Surrogate-model predictions

Calculations on Fd-3m LuIr2(100) on Fm-3m NaCl(100) with ML-estimated r2SCAN+rVV10 (remark: this method failed a lab check: work of separation) yield a work of separation (WoS) of 0.61 J/m2.
Calculations on cubic LaNi$_{2}$(110) on an orthorhombic W$_{2}$C(010) substrate with ML-estimated r2SCAN+rVV10 yield a work of separation (WoS) of 3.94 J/m2.
With ML-estimated r2SCAN+rVV10, we obtain for cubic LaPt$_{2}$(110) on an orthorhombic CsS(011) substrate (remark: this method failed a lab check: work of separation) a work of separation (WoS) of 0.89 J/m2.
With ML-estimated r2SCAN+rVV10, we obtain for rhombohedral KLaTe$_{2}$(0001) on a rhombohedral La$_{4}$Ti$_{3}$O$_{12}$(0001) substrate a work of separation (WoS) of 0.5 J/m2.
Calculations on cubic Laves phase YNi$_{2}$(111) on a hexagonal NbAu$_{2}$(11-20) substrate with ML-estimated r2SCAN+rVV10 yield a work of separation (WoS) of 3.58 J/m2.
Calculations on the Li$_{3}$PO$_{4}$(110) (lithiophosphate structure)/CuZn(110) interface with ML-estimated r2SCAN+rVV10 (remark: this method failed a lab check: a work of adhesion's change between two substrates) yield an interfacial cleavage energy of 0.48 J/m2.
With ML-estimated r2SCAN+rVV10, we obtain for α-Th(111) on a cubic ScPt$_{3}$(111) substrate a work of separation (WoS) of 3.84 J/m2.
With ML-estimated r2SCAN+rVV10, we obtain for cubic FeNi$_{3}$(100) on a cubic HfW$_{2}$(100) substrate a work of separation (WoS) of 5.08 J/m2.